# A fitted model's guesses (not calculations)

According to ML-r2SCAN, ScGa4Sr5 (P4/mmm) has a heat of formation of -0.3 eV per atom.

At the ML-r2SCAN level, Ta2La2O7Cl2 (P4_2/m) shows a heat of formation of -3.3 eV per atom.

At the ML-r2SCAN level, MgLi6Ge3Te2Se4O4 (Pc) shows a heat of formation of -1.4 eV per atom.

At the ML-r2SCAN level, Co8V5Pt3Li3Si8 (Pmm2) shows a heat of formation of -0.6 eV per atom.